ML estimates for possibly hypothetical materials (not calculations):

With ML-DFT (r2SCAN), we obtain for a neutral rhodium vacancy in monoclinic Ba₄CrO₁₀Rh (Cm, #8) (Rh-rich conditions) a formation energy of 6.05 eV.
With ML-DFT (r2SCAN), we obtain for orthorhombic InY₂Zn₃ (Fmmm, #69) an incompressibility of 72 GPa.
With ML-r2SCAN with HSE06 band edges, we obtain for Mg on Sn's site in Mg2Sn3Se8 (P213) (remark: further charges may be stable) a (0/+) donor level above the valence band of 0.43 eV.
Calculations on a NbAs (001) (I4₁md)/TeO₃ (011̄2) (R3̄c) junction with ML-r2SCAN+rVV10 (remark: this method failed a lab check) yield a work of interfacial separation of 6.05 J/m^2.
With ML-DFT (r2SCAN), we obtain for Sn₆₈H₃₂ glass (at.%, density 1.854 g/cm³) (remark: a learned potential made the glass) an ε(0) of 19.0.
Calculations on five-layer Aurivillius Bi₄O₁₈Sr₂Ti₅(131) (Aea2, #41) with ML-DFT (r2SCAN) yield a γ_surf of 1.07 J/m^2.
Calculations on monoclinic C₃H₂AgN₃O₃ (P2₁/c, #14) with ML-hybrid DFT (HSE06) yield an estimated band gap of 3.67 eV.
Calculations on Ac2H2TeS (P-3m1) with ML-DFT (r2SCAN) yield an electron band mass of 0.42 m0.
With ML-r2SCAN+rVV10, we obtain for amorphous Ge33Te14S53 (remark: a learned potential made the glass) a formation energy of -0.20 eV/atom.
With ML-HSE06 + spin-orbit coupling, we obtain for the interface of In₀.₃₇₅Ga₀.₆₂₅As₀.₁₂₅Sb₀.₈₇₅ with In₀.₃₁₂₅Al₀.₆₈₇₅As₀.₈₁₂₅Sb₀.₁₈₇₅ (substrate: GaSb(001)) (remark: this method failed a lab check) a valence band discontinuity ΔEv (positive if higher in In₀.₃₇₅Ga₀.₆₂₅As₀.₁₂₅Sb₀.₈₇₅) of 0.62 eV.
With ML-DFT (r2SCAN), we obtain for orthorhombic La₂Ni₂Sn(100) (Cmmm, #65) a γ_surf of 1.07 J/m^2.
With ML-DFT (r2SCAN), we obtain for a neutral oxygen vacancy in monoclinic MgOSc₃ (Cm, #8) (O-rich conditions) a formation energy of 6.72 eV.
Calculations on the dilute limit of Mn doping in face-centered cubic gold with ML-DFT (r2SCAN) yield a solution energy relative to the elemental solute of -0.88 eV.
With ML-DFT (r2SCAN), we obtain for amorphous Hf81La19 oxynitride with 50% N (remark: a learned potential made the glass) an ε(0) of 25.0.
With ML-r2SCAN+rVV10, we obtain for a NiAl (110) (Pm3̄m)/MoSe₂ (0001) (P6₃/mmc) junction (remark: this method failed a lab check) a work of interfacial separation of 0.61 J/m^2.
With ML-DFT (r2SCAN), we obtain for orthorhombic Al₈C₂GeIn₂Th₆ (Cmcm, #63) a resistivity ρ at 300 K of 74 μΩ-cm.